Surrogate-model predictions for known or invented materials (not simulated directly)

When C18H14F4I2O4 [C2/m] is calculated with ML-r2SCAN+rVV10 shifted to the HSE06 gap, the RI (long-wavelength limit) is 1.75.
We ran ML-r2SCAN shifted to the HSE06 gap on NaLi₂CuO₂ [Pnnm] and found that its RI (long-wavelength limit) is 1.82.